Estimates, from a fitted model

For each compound: ML-estimated longitudinal speed of sound [km/s]; ML-estimated thermal conductivity [W/mK]
Sn$_{0.3}$In$_{0.7}$ 2.75 28
Nb$_{0.9}$Ti$_{0.1}$FeSb 5.7 10